Estimated by a model fitted to DFT

When the K(Hf)–Cu(Hf) complex in ferroelectric orthorhombic hafnia is calculated with surrogate hybrid DFT (HSE06) (remark: shallow levels aren't counted), the transition level above valence band (-4/-5) is 2.69 eV.
We ran ML-hybrid DFT (HSE06) on F on N's site next to Ta on B's site in BN (F-43m) (remark: shallow levels aren't counted) and found that its transition level above valence band (0/-1) is 4.68 eV.
When Si on In's site next to interstitial N in bixbyite In2O3 (Ia-3) is calculated with ML-estimated hybrid DFT (HSE06), the binding energy (positive if they attract) (Si_In(+1) + N_i(0) → Si_In–N_i(+1)) is 1.05 eV.
We ran estimated hybrid DFT (HSE06) on the Va(P)–Ca(Ga) complex in gallium(III) phosphide and found that its binding energy (positive if they attract) (Ca_Ga(-1) + v_P(-1) → Ca_Ga–v_P(-2)) is 0.59 eV.
When the Zr(Al)–B(Al) complex in α-aluminum oxide (R-3c, #167) is calculated with surrogate hybrid DFT (HSE06) (remark: shallow levels aren't counted), the transition level above valence band (+2/+1) is 0.49 eV.
When the Ga(O)–Be(Cu) complex in copper(I) oxide (Pn-3m, #224) is calculated with ML-predicted hybrid DFT (HSE06) (remark: shallow levels aren't counted), the transition level above valence band (+2/0) is 0.64 eV.
We ran ML-estimated hybrid DFT (HSE06) on the Sn(Al)–S(N) complex in aluminum nitride (remark: shallow levels aren't counted) and found that its transition level below conduction band (0/-1) is 0.19 eV.
When the Cd(Si)–B(Si) complex in alpha-quartz silicon dioxide is calculated with ML-estimated hybrid DFT (HSE06) (remark: shallow levels aren't counted), the transition level above valence band (0/-1) is 1.89 eV.
We ran ML-hybrid DFT (HSE06) on the Zr(In)–Ge(In) complex in IGZO (P2/m, #10) (an ordered alloy) and found that its binding energy (positive if they attract) (Ge_In(+1) + Zr_In(+1) → Ge_In–Zr_In(+2)) is -0.22 eV.
We ran surrogate hybrid DFT (HSE06) on the Co(i)–C(i) complex in silicon (remark: shallow levels aren't counted) and found that its transition level above valence band (0/-1) is 0.87 eV.
When the Zn(W)–Cu(W) complex in 2H-tungsten disulphide is calculated with ML-predicted hybrid DFT (HSE06), the binding energy (positive if they attract) (Cu_W(0) + Zn_W(0) → Cu_W–Zn_W(0)) is 0.84 eV.
When migration of the N(O)–Va(O) pair in garnet Y3Al5O12 (q = +3) is calculated with ML-estimated hybrid DFT (HSE06), the migration barrier is 1.79 eV.
When the Si(Hf)–Lu(Zr) complex in ordered Hf0.5Zr0.5O2 (Pc, #7) (an ordered alloy) is calculated with ML-hybrid DFT (HSE06) (remark: shallow levels aren't counted), the transition level above valence band (0/-1) is 1.11 eV.
We ran estimated hybrid DFT (HSE06) on the Si(N)–Cd(Ga) complex in gallium(III) nitride and found that its binding energy (positive if they attract) (Cd_Ga(-1) + Si_N(0) → Cd_Ga–Si_N(-1)) is 0.41 eV.
When the Lu(Mg)–K(Mg) complex in magnesia is calculated with estimated hybrid DFT (HSE06), the binding energy (positive if they attract) (K_Mg(0) + Lu_Mg(+1) → K_Mg–Lu_Mg(+1)) is 0.11 eV.
When the K(i)–Mn(Si) complex in beta-silicon nitride is calculated with surrogate hybrid DFT (HSE06), the binding energy (positive if they attract) (Mn_Si(0) + K_i(+1) → Mn_Si–K_i(+1)) is 0.38 eV.